Estimates for ideal, clean interfaces

Rh(111) bonded to LaB₆(111) (calcium hexaboride structure) by ML-predicted r2SCAN+rVV10 (remark: this method has passed no lab check, and failed one on pairs that react) -> work of separation 3.4 J/m²
FeNi₃(110) (Pm3̄m)/MnSb(101̄0) (P6₃/mmc) by ML-predicted r2SCAN+rVV10 -> work of separation 3.07 J/m²
V₃Sn(100) (Pm3̄n)/SiC₂N₄(100) (Pn3̄m) by ML-predicted r2SCAN+rVV10 (remark: this method failed a lab check: work of separation) -> work of separation 2.21 J/m²
LiPd(101̄1) (P6̄m2)/SiGe(110) (F4̄3m) by ML-predicted r2SCAN+rVV10 (remark: this method failed a lab check: work of separation) -> work of separation 2.35 J/m²
Fm-3m CaO(100) on Cmc21 Rb2Se3(010) by ML-predicted r2SCAN+rVV10 -> work of separation 0.41 J/m²
Mo(100) (Im3̄m)/Bi₂O₂Se(103) (I4/mmm) by ML-predicted r2SCAN+rVV10 (remark: this method failed a lab check: work of separation) -> work of separation 2.75 J/m²
V₃Si(110) (Pm3̄n)/NdScO₃(100) (Pnma) by ML-predicted r2SCAN+rVV10 (remark: this method failed a lab check: work of separation) -> work of separation 2.56 J/m²
Cu₂O(111) (Pn3̄m)/CaSnF₆(112̄0) (R3̄) by ML-predicted r2SCAN+rVV10 -> work of separation 0.89 J/m²
FeAs₂(001) (Pnnm)/CaPdF₆(011̄2) (R3̄) by ML-predicted r2SCAN+rVV10 -> work of separation 2.52 J/m²
Nb₃Ge(100) (Pm3̄n)/MoO₂(100) (P4₂/mnm) by ML-predicted r2SCAN+rVV10 -> work of separation 2.63 J/m²
Pt(001) on ZrSi(111) (FeB structure) by ML-predicted r2SCAN+rVV10 (remark: this method has passed no lab check, and failed one on pairs that react) -> work of separation 5.13 J/m²
LaCu₂(101̄1) (P6/mmm)/TaAs₂(101̄) (C2/m) by ML-predicted r2SCAN+rVV10 -> work of separation 2.13 J/m²
Zr₅Si₃(101̄0) (P6₃/mcm)/Cr₅B₃(101) (I4/mcm) by ML-predicted r2SCAN+rVV10 -> work of separation 4.64 J/m²
R-3m RbLaSe2(11-20) on R-3c InF3(01-12) by ML-predicted r2SCAN+rVV10 -> work of separation 1.38 J/m²
GeS(001) (Pnma)/ZrS₃(001) (P2₁/m) by ML-predicted r2SCAN+rVV10 -> work of separation 0.25 J/m²
TiC(100) (Fm3̄m)/Ti₂GaC(0001) (P6₃/mmc) by ML-predicted r2SCAN+rVV10 -> work of separation 4.08 J/m²
Ir₃Si(001) (I4/mcm)/Li(100) (Im3̄m) by ML-predicted r2SCAN+rVV10 -> work of separation 3.44 J/m²
NbN(100) (Fm3̄m)/CoGa₃(001) (P4₂/mnm) by ML-predicted r2SCAN+rVV10 -> work of separation 2.05 J/m²
Ga(010) on Al-ended Nb2AlC(0001) (211 MAX structure) by ML-predicted r2SCAN+rVV10 (remark: this method has passed no lab check, and failed one on pairs that react) -> work of separation 2.35 J/m²
Al(111) bonded to Sr-ended SrZrO₃(010) (orthorhombic perovskite structure) by ML-predicted r2SCAN+rVV10 (remark: this method failed a lab check: a work of adhesion's change between two substrates) -> work of separation 1.11 J/m²
TaC(100) (Fm3̄m)/ZnSnSb₂(100) (I4̄2d) by ML-predicted r2SCAN+rVV10 (remark: this method failed a lab check: work of separation) -> work of separation 0.67 J/m²
Ru(0001) (P6₃/mmc)/La₂O₃(011̄1) (P3̄m1) by ML-predicted r2SCAN+rVV10 (remark: this method failed a lab check: work of separation) -> work of separation 1.43 J/m²
CaAg(010) (Cmcm)/Ti₂GaC(0001) (P6₃/mmc) by ML-predicted r2SCAN+rVV10 -> work of separation 2.1 J/m²
Nb₅Ge₃(110) (I4/mcm)/ZrTe(101̄0) (P6̄m2) by ML-predicted r2SCAN+rVV10 -> work of separation 1.42 J/m²